Estimated by a model fitted to DFT

compound & method & remark & work of separation [J m⁻²] \\
\hline
Fm-3m PbSe(110)/I-42d AgGaTe2(101) & ML-r2SCAN+rVV10 & - & 0.5 \\
La(001) on Mo2C(101) (ζ-Fe2N structure) & ML-r2SCAN+rVV10 & this method has passed no lab check, and failed one on pairs that react & 3.3 \\
P4/nmm LaSF(001)/P21/m Bi2In4S9(100) & ML-r2SCAN+rVV10 & - & 0.4 \\
Pnma NiSi(011)/Fm-3m CdO(100) & ML-r2SCAN+rVV10 & this method failed a lab check: work of separation & 2.4 \\
P63/mmc Nb2GaC(0001)/Cmcm YSi(111) & ML-r2SCAN+rVV10 & - & 3.2 \\
P-62m Yb3Si5(10-11) on Fm-3m CoO(100) & ML-r2SCAN+rVV10 & this method failed a lab check: work of separation & 1.1 \\
P-6m2 ZrTe(10-10)/P63mc ZnO(11-20) & ML-r2SCAN+rVV10 & this method failed a lab check: work of separation & 0.8 \\
Sc(0001)/Zr-terminated orthorhombic perovskite-type SrZrO3(101) interface & ML-r2SCAN+rVV10 & this method failed a lab check: a work of adhesion's change between two substrates & 2 \\
Pm-3m FeCo(110)/R-3m LiPb(11-20) & ML-r2SCAN+rVV10 & - & 2.1 \\
Pt(001)/C40-type TaSi2(0001) interface & ML-r2SCAN+rVV10 & this method has passed no lab check, and failed one on pairs that react & 5.2 \\
Cmcm Pd3Te2(010)/Pm-3m CoGa(110) & ML-r2SCAN+rVV10 & - & 2.2 \\
P213 CoSi(100)/Pnma YF3(010) & ML-r2SCAN+rVV10 & this method failed a lab check: work of separation & 0.4 \\